Rough figures, taken from calculations and perturbed at random.

Method: approximate r²SCAN (Ansatz, on VASP's structure); property: shift in the Schottky barrier for electrons; structure: Al for Si in the film (site 1, with 2 Ge and 2 Si as neighbours) at a contact of amorphous Ti0.50(Si,Ge)0.50 on Si0.5Ge0.5, sample 11; value: 0.2 eV.
The table lists the approximate r²SCAN (VASP, relaxed) shift in the Schottky barrier for electrons for the Se_Ge defect with 3 Ti, 1 Ge and 1 Si neighbours in amorphous Ti$_{0.50}$(Si,Ge)0.50 at its contact with the Si$_{0.5}$Ge$_{0.5}$ substrate (site 5, wide sample 10) as -0.13 eV.
With approximate r²SCAN (VASP, relaxed), the shift in the Schottky barrier for electrons for Si-site P at the junction of amorphous Ni$_{0.50}$Si$_{0.50}$ with Si (sample no. 2, layer 1, site no. 4, local environment: 3 Ni, 3 Si) is about -0.12 eV.
For a-Ti$_{0.50}$Si$_{0.50}$/Si contact sample 6 with interstitial As in the film (site 3, neighbors: 2 Ti, 6 Si), the shift in the Schottky barrier for electrons expected from approximate r²SCAN (VASP, relaxed) is -0.10 eV.
Entry for silicon contacted by amorphous Co$_{0.50}$Si$_{0.50}$ (sample 3) with Ga in place of Si at site 4 of plane 3 (4 neighboring Si atoms): approximate HSE06 with spin–orbit coupling shift in the Schottky barrier for electrons = 0.50 eV.
For the shift in the Schottky barrier for electrons of substitutional Al on Ge site 7 (3 Ti, 2 Ge and 1 Si neighbors) in plane 1 of the amorphous Ti$_{0.50}$(Si,Ge)0.50/Si$_{0.5}$Ge$_{0.5}$ contact (wide sample 3), approximate HSE06 with spin–orbit coupling yields about 0.00 eV.
